Compound, Symmetry, System, Functional, Remark, Result
"amorphous C-Sn (39 at.% Sn, balance C, 2.468 g/cc)", -, -, ML-r²SCAN+rVV10, a learned potential made the glass, modulus of elasticity in tension 131 GPa
"Ni-Nb-B glass (37 at.% Nb and 24 at.% B, balance Ni)", -, -, ML-r2SCAN meta-GGA, a learned potential made the glass, ρ 8.13 g/cm^3
amorphous SiC0.887, -, -, ML-r2SCAN meta-GGA, a learned potential made the glass, ρ 4.34 g/cm^3
Ca2AsAlO6, C2/m, "(110) surface, from the bulk band edges", ML-r²SCAN+U, -, ionization potential 4.93 eV
hexagonal CdSe(11-20) grown on HfO2(001) [Pbca], -, -, ML-r²SCAN+rVV10 with HSE06 band edges, -, VBO (film relative to the substrate) 2.51 eV
film of TaNi2(001) on ZnGa2O4(100), -, -, ML-r²SCAN+rVV10, this method failed a lab check, ideal work of separation (W_sep) 2.86 J m-2
Ag2Li7As3, Cc, -, ML-r²SCAN+rVV10, -, hole effective mass 0.37 m0
BiIW2O8, P-1, P on the O site (P(O)), ML-DD-RSH-CAM, further charges may be stable, (0/1−) thermodynamic transition level above the valence band edge 2.01 eV
Au9PdTa10N8, Pmm2, -, ML-r2SCAN meta-GGA, -, estimated bandgap energy 0.00 eV
GaZr6Ca3As2C3, Cmcm, -, ML-r2SCAN meta-GGA, -, formation energy from the elements -0.87 eV per atom
Cr3In2Ba6O18, R-3m, -, ML-r2SCAN meta-GGA, -, total (electronic + ionic) dielectric constant 17.9
Sb8Se9S3, P-1, interstitial As, "an ML model of the study of a defect (r²SCAN+rVV10, against HSE06's band edges)", further charges may be stable, defect formation energy at mid-gap under the most favorable growth conditions 1.05 eV